Machine-learning estimates, not calculations

## monoclinic HfO2, F on O's site next to Mo on Hf's site
surrogate HSE06 results
remark: shallow levels aren't counted
+1/0 ionization level above the VBM: 4.18 eV

## θ-Al2O3, Cu on Al's site next to Ti on Al's site
ML-estimated HSE06 results
remark: shallow levels aren't counted
ε(-1/-2) referenced to the valence band edge: 4.72 eV

## wurtzite AlN, substitutional nitrogen on the aluminum sublattice next to substitutional yttrium on the aluminum sublattice
estimated HSE06 results
remark: shallow levels aren't counted
ε(-1/-2) referenced to the valence band edge: 3.71 eV

## β-SiC, Pd on Si's site next to Pd on Si's site
surrogate HSE06 results
remark: shallow levels aren't counted
-1/-2 level, VBM-referenced: 1.43 eV

## diamond cubic Si [Fd-3m], H_i-Ni_i pair
ML-predicted HSE06 results
remark: shallow levels aren't counted
E(+1/-1) − E_VBM: 0.63 eV

## zinc-blende GaAs, Ta_Ga-V_Ga complex
ML-HSE06 results
remark: shallow levels aren't counted
E(+1/0) − E_VBM: 0.01 eV

## m-ZrO2, In_Zr substitutional defect paired with N at an interstitial site at nearest-neighbour distance
surrogate HSE06 results
remark: shallow levels aren't counted
+3/+2 charge-state transition energy above the VBM: 0.25 eV